At the ML-r2SCAN+rVV10 with HSE06 band edges level, monolayer h-BN on Co(10-10) (remark: this method failed a lab check) shows an electron injection barrier of 2.4 eV. According to ML-r²SCAN, orthorhombic ytterbium cobalt phosphide YbCo3P2(211) in Pmmn, #59 has a workfunction of 4.0 eV. At the ML-r2SCAN+rVV10 with HSE06 band edges level, monoclinic HfO2(10-1) grown on Sr2NCl(10-14) (R-3m) shows a valence band lineup (HfO2 measured from Sr2NCl) of -2.2 eV. According to ML-r²SCAN, tetragonal Fe-Cu-Pd compound Fe4CuPd2 in P4/nmm, #129 has a formation energy of 0.0 eV per atom. According to ML-r2SCAN+rVV10, C4H3BrN2 in P21/c has a mh* of 4 m0. According to ML-r²SCAN, Ti8B7 in P4332 has a compression modulus of 192 GPa. According to ML-r²SCAN, hexagonal Sc-Hf-Pt-Au compound ScHfPt4Au2 in P-6m2, #187 has a compression modulus of 192 GPa. At the ML-HSE level, monoclinic barium calcium arsenide Ba2CaAs2(010) in P2_1/c, #14 (from the bulk band edges) shows a valence band maximum below the vacuum level of 3.2 eV.